Estimates, from a fitted model

The room-temperature ML-estimated Debye θ for Ir0.3Co0.7 is approximately 425 kelvin.
In what follows, the ML-estimated Debye temperature of Sm2TePd2 (P4/mbm, no. 127) is taken as 203 K.
Per our discussion, Ni4Sb11.18Sn0.82 has an ML-estimated Debye temperature Θ_D of 236 K.
Caption: YbNdSeSO unit cell. ML-estimated Debye temperature θ_D: 258 K.
SrGa0.45Al0.55Ge possesses an ML-estimated Debye characteristic temperature of 281 kelvin.
Bear in mind that Ir2V4O has an ML-estimated Debye temperature of 362 K.
The ML-estimated Debye temperature of Pd4MgO4, for what it's worth, is 280 kelvin.
Typical ML-estimated Debye temperature θ_D of SnO5: 380 K